PGe (P21/c) by ML-r2SCAN+rVV10 shifted to the HSE06 gap => Abbe number 8
C13H13NO2 (P21, #4) by ML-r2SCAN+rVV10 shifted to the HSE06 gap => Abbe number 22
CuSi2S2O6F6 (P-1, #2) by ML-r2SCAN+rVV10 shifted to the HSE06 gap => Abbe number 58
FrSrNbS4 (P21/m, #11) by ML-r2SCAN+rVV10 shifted to the HSE06 gap => Abbe number 12
C15H15MnN5O4 (P-1, #2) by ML-r2SCAN+rVV10 shifted to the HSE06 gap => Abbe number 26
K2SnCl6 (P21/c, #14) by ML-r2SCAN+rVV10 shifted to the HSE06 gap => Abbe number 33
Ba8Na4Li4Br21Cl3 (P-4m2, #115) by ML-r2SCAN+rVV10 shifted to the HSE06 gap => Abbe number 36
Pb8Dy6OF32 (R-3, #148) by ML-r2SCAN shifted to the HSE06 gap => Abbe number 44
MgHf(PO4)2 (P-3m1) by ML-r2SCAN shifted to the HSE06 gap => Abbe number 58
Rb30MoVO32 (P4/mmm) by ML-r2SCAN+U shifted to the HSE06 gap => Abbe number 20
Li6Ca2ZrH24Ru3 (P-3m1, #164) by ML-r2SCAN shifted to the HSE06 gap => Abbe number 16
Ca3GeO4(O2) (P21/c, #14) by ML-r2SCAN+rVV10 shifted to the HSE06 gap => Abbe number 42